{"formula": "Sr9LaNi5O20", "sg": "Imm2", "xc": "ML-PBEsol", "formation energy per atom [eV per atom]": -2.14}
{"formula": "PbSn9O20", "sg": "Cmmm", "xc": "ML-r2SCAN+rVV10", "formation energy per atom [eV per atom]": -1.84}
{"formula": "Ag3Mg2In3S8", "sg": "P-4", "xc": "ML-r2SCANh", "formation energy per atom [eV per atom]": -0.87}
{"formula": "Rb7Mn4CuBr3Cl21", "sg": "P2", "xc": "ML-r2SCAN+U+rVV10", "formation energy per atom [eV per atom]": -1.56}